Wherever a method is named below, the value is a machine-learned estimate of what it would give, not a calculation or measurement. Some random noise has been added.

In the case of a pair made of substitutional Ba on the Zr site and substitutional Ag on the Si site in zircon-type ZrSiO4, the binding energy E_b for neutral pair from neutral constituents (energy cost of separating the pair) from ML-predicted HSE06 is -0.5 eV.
This section concerns vanadium on Mo's site next to interstitial Mo in 2H-MoS2 (P63/mmc), whose E$_{bind}$ (neutral defects, energy cost of separating the pair) in ML-predicted HSE06 is about 1.2 eV.
If you need the binding energy (positive if they attract) (between neutral defects) for Mn_i-Ni_i in CuAu-I ordered GaInAs2 (P-4m2, #115, long-range-ordered alloy), ML-predicted HSE06 gives 1.4 eV.
Within ML-predicted HSE06, the E$_{bind}$ for neutral defects (positive means attraction) for a hafnium–nitrogen defect pair (Hf$_{\mathrm{i}}$–N$_{\mathrm{i}}$) in beta-gallium sesquioxide (C2/m) comes to 3.99 eV.
Density functional theory with ML-predicted HSE06 puts the binding energy (positive if they attract) (between neutral defects) for the Li–vacancy complex (Li$_{\mathrm{i}}$–V$_{\mathrm{S}}$) in 2H-S$_{2}$W at about 0.8 eV.
In ML-predicted HSE06, the binding energy of the complex (neutral pair from neutral constituents, energy released on pairing) associated with a pair made of an O-site vacancy and interstitial Na in beta-gallia (C2/m, no. 12) is 1.18 eV.
If you need the pair dissociation energy (energy needed to split the neutral pair into isolated neutral defects) for the Be_Mo substitutional defect adjacent to substitutional H on the Se site in 1L-MoSe₂, ML-predicted HSE06 gives 1.7 eV.
The ML-predicted HSE06 prediction for the E_bind (positive means attraction) for neutral pair from neutral constituents of a pair made of Ru incorporated on the Mo sublattice and the vanadium interstitial in molybdenite (molybdenum disulfide) (P63/mmc, no. 194) is 2.3 eV.
With exchange and correlation described by ML-predicted HSE06, the binding energy (neutral pair relative to its separate neutral parts, positive if bound) for the first-neighbour pair formed by the Na adatom and a single Mn adatom in 1L-MoTe₂ is 1.32 eV.
